Estimates from a network trained on simulations.

Crystal  Theory  Barrier height Φ_Bn [eV]
Pb(111) deposited on C(001) (diamond structure)  ML-r2SCAN+rVV10 with HSE06 band edges  4.38